Estimated by a model fitted to DFT

Ta_Y + V_Y complex in charge state -1 in rhombohedral YOF was studied in ML-predicted r2SCAN, where its migration barrier equals 3.47 eV.
A C_i interstitial beside In at a Zn site in zinc-blende ZnS was studied in surrogate HSE06 (remark: shallow levels aren't counted), where its transition level above valence band (+1/0) equals 1.91 eV.
Within estimated HSE06, a nearest-neighbor pair of Ta in place of one Zr atom and Fe substituting for Zr in monoclinic ZrO2 is found to have a binding energy (positive if they attract) (Fe_Zr(-2) + Ta_Zr(+1) → Fe_Zr–Ta_Zr(-1)) of 0.52 eV.
Substitutional P on the O sublattice paired with an extra, interstitial O atom in α-Al2O3 was studied in ML-estimated HSE06 (remark: shallow levels aren't counted), where its transition level above valence band (+3/+2) equals 2.22 eV.
Within surrogate HSE06, the Nb_Ga-V_Ga pair with charge -1 in GaN (space group P63mc) (wurtzite) is found to have a migration barrier of 2.71 eV.
F on Si's site next to interstitial Li in zinc-blende SiGe (an ordered alloy) was studied in ML-estimated HSE06 (remark: shallow levels aren't counted), where its 0/-1 charge-state transition energy above the VBM equals 0.99 eV.
Within ML-estimated HSE06, Al substituting for Hf immediately neighbouring the Fe_Hf substitutional defect in monoclinic HfO2 (remark: shallow levels aren't counted) is found to have a E(-1/-2) − E_VBM of 1.54 eV.
The +2 state of interstitial S in α-quartz SiO2 was studied in ML-r2SCAN, where its migration enthalpy equals 0.93 eV.
A nearest-neighbor pair of an O vacancy and Ca substituting for Ti in tetragonal SrTiO3 was studied in ML-HSE06, where its binding energy (positive if they attract) (Ca_Ti(0) + v_O(+2) → Ca_Ti–v_O(+2)) equals 0.2 eV.
Within ML-HSE06, the P_N substitutional defect and one Cu atom in an interstitial position side by side in c-BN (remark: shallow levels aren't counted) is found to have a transition level for +1/0 relative to the VBM of 4.64 eV.
Within ML-r2SCAN, interstitially diffusing Sn, q = +2 in WS2 (space group P63/mmc) (bulk 2H) is found to have a rate-limiting migration barrier of 1.47 eV.
A Ru atom occupying a Si site paired with a H atom at an interstitial site in 3C-SiC was studied in ML-estimated HSE06, where its pair binding energy at total charge +2 equals 0.03 eV.
Cu interstitial in charge state +2 in HfZrO4 (ordered ferroelectric) was studied in estimated r2SCAN, where its migration barrier equals 1.71 eV.
Within surrogate r²SCAN, diffusion of interstitial vanadium in zircon-type O4SiZr (space group I41/amd) (q=+2) is found to have a migration barrier of 0.55 eV.
Within ML-predicted HSE06, I occupying one Si site in the first coordination shell of Ge at a site normally held by Si in silicon is found to have a binding energy of the complex formed via Ge_Si(0) + I_Si(+2) → Ge_Si–I_Si(+2) of 0.11 eV.
The -1 state of Br in interstitial configuration in ZnTe (zinc-blende) was studied in estimated r2SCAN, where its migration barrier equals 1.09 eV.
The S_O substitutional defect and Na at a site normally held by Mg side by side in rock-salt MgO was studied in surrogate HSE06, where its stabilization energy of the pair in Na_Mg(-1) + S_O(+2) → Na_Mg–S_O(+1) equals 1.33 eV.
One O atom in an interstitial position in the first coordination shell of the Mg-on-Al substitution in wurtzite AlN (space group P63mc) was studied in estimated HSE06 (remark: shallow levels aren't counted), where its +1/0 level, VBM-referenced equals 0.42 eV.
The interstitial P atom [-1] in BeO (wurtzite) was studied in ML-r2SCAN, where its energy barrier for diffusion (excluding formation) equals 1.53 eV.
Within estimated HSE06, a complex of the Lu-on-Zn substitution and substitutional Ag on the Zn site at nearest-neighbour separation in wurtzite ZnO is found to have a binding energy (positive if they attract) (Fermi level at the conduction band's bottom) of 0.55 eV.
Within ML-predicted HSE06, the nearest-neighbour configuration of the W vacancy and C on the Se sublattice in 2H-WSe2 is found to have a binding energy associated with C_Se(0) + v_W(0) + h⁺ → C_Se–v_W(+1) of 1.2 eV.
Within ML-HSE06, S substituting for O beside substitutional S on the O sublattice in bixbyite In2O3 is found to have a binding energy (positive if they attract) (S_O(0) + S_O(+2) → S_O–S_O(+2)) of 1.04 eV.
Zr on the Mo sublattice adjacent to substitutional B on the Mo site in 2H-MoS2 was studied in surrogate HSE06, where its binding energy (positive if they attract) (B_Mo(0) + Zr_Mo(-2) + h⁺ → B_Mo–Zr_Mo(-1)) equals 0.9 eV.
Sr on the In sublattice with O occupying one P site as its nearest neighbour in zinc-blende InP was studied in ML-estimated HSE06, where its pair binding energy for a Fermi level at the conduction band's bottom equals 1.15 eV.